Surrogate-model predictions for known or invented materials:

SiN₀.₁₉O₁.₇₁ deposited on ML MoTe₂; ML-r2SCAN with hybrid band edges (remark: a learned potential made the glass; this method failed a lab check); electron tunneling barrier 2.32 eV
amorphous Zn0.6Sc0.4O1.2 on 4H-SiC; ML-r2SCAN with hybrid band edges (remark: a learned potential made the glass; this method failed a lab check); electron tunneling barrier -0.79 eV
Nb₀.₇Zr₀.₃O₂.₀₁N₀.₂₂ deposited on 4H-SiC; ML-r2SCAN with hybrid band edges (remark: a learned potential made the glass; this method failed a lab check); electron tunneling barrier -0.41 eV
HfN₀.₁₉O₁.₇₁ deposited on Ga₂AsP; ML-r2SCAN with hybrid band edges (remark: a learned potential made the glass; this method failed a lab check); electron tunneling barrier 1.46 eV
amorphous Bi0.9Si0.1O1.55 on 4H-SiC; ML-r2SCAN with hybrid band edges (remark: a learned potential made the glass; this method failed a lab check); electron tunneling barrier -0.52 eV
Y₀.₆Si₀.₄O₁.₇ deposited on GaN; ML-r2SCAN with hybrid band edges (remark: a learned potential made the glass; this method failed a lab check); electron tunneling barrier 2.50 eV
amorphous Be2La2O5 on Si; ML-r2SCAN with hybrid band edges (remark: a learned potential made the glass; this method failed a lab check); electron tunneling barrier 2.14 eV
B₀.₆Sc₀.₄O₁.₂ deposited on ML MoTe₂; ML-r2SCAN with hybrid band edges (remark: a learned potential made the glass; this method failed a lab check); electron tunneling barrier 2.39 eV
Zr₀.₂Hf₀.₈O₂ deposited on InGaSb₂; ML-r2SCAN with hybrid band edges (remark: a learned potential made the glass; this method failed a lab check); electron tunneling barrier 2.83 eV
Al₀.₆Hf₀.₄O₁.₇ deposited on ML MoS₂; ML-r2SCAN with hybrid band edges (remark: a learned potential made the glass; this method failed a lab check); electron tunneling barrier 2.38 eV
Sr₀.₇Hf₀.₃O₁.₃ deposited on 4H-SiC; ML-r2SCAN with hybrid band edges (remark: a learned potential made the glass; this method failed a lab check); electron tunneling barrier -0.20 eV
amorphous Zn0.9Zr0.1O1.1 on 4H-SiC; ML-r2SCAN with hybrid band edges (remark: a learned potential made the glass; this method failed a lab check); electron tunneling barrier -1.63 eV
Ti₂O₃ deposited on GaN; ML-r2SCAN with hybrid band edges (remark: a learned potential made the glass; this method failed a lab check); electron tunneling barrier 0.49 eV
amorphous Ti0.8Y0.2O1.9 on 4H-SiC; ML-r2SCAN with hybrid band edges (remark: a learned potential made the glass; this method failed a lab check); electron tunneling barrier -0.41 eV
Al₀.₇Si₀.₃N₁.₁ deposited on GaN; ML-r2SCAN with hybrid band edges (remark: a learned potential made the glass; this method failed a lab check); electron tunneling barrier 1.40 eV
amorphous Hf0.7Si0.3O1.71N0.19 on InGaAs2; ML-r2SCAN with hybrid band edges (remark: a learned potential made the glass; this method failed a lab check); electron tunneling barrier 3.07 eV